Rough figures, taken from calculations and perturbed at random.

The approximate HSE06 functional places the E_bind (neutral defects, positive = bound) for Mg on Hf's site next to interstitial F in monoclinic HfO2 (P21/c) (remark: Mg_Hf–F_i(-1) can rearrange into a lower defect; Mg_Hf–F_i can rearrange into a lower defect; the host may rearrange around F_i(0); F_i can rearrange into a lower defect) at 0.4 eV.
As for the phosphorus–fluorine complex (PSi–FO) in N₂OSi₂ (Cmc2₁, No. 36), the (+1/0) defect level above the top of the valence band with approximate PBE0 comes out at about 2.63 eV.
Entry for 1L-ZrS₂ contacted by Zn(0001): approximate r²SCAN+rVV10 unrelaxed work of adhesion = about 0.5 J/m².
Turning to P21/c ZrO2(110) on P4/nbm BaAl2Te4(100), the approximate r²SCAN+rVV10 with HSE06 band edges conduction band step from BaAl₂Te₄ to ZrO₂ amounts to 2.1 eV.
In this work, the unrelaxed work of adhesion for 1L-BiOI contacted by Au(100) at the approximate r²SCAN+rVV10 level is 0.3 J/m².
In the case of the sulfur–magnesium complex (SO–MgGa) in β-Ga₂O₃, the lowest calculated energy vs. the NN pair (charge -1, separation 3.65 Å) from approximate r2SCAN is -0.14 eV.
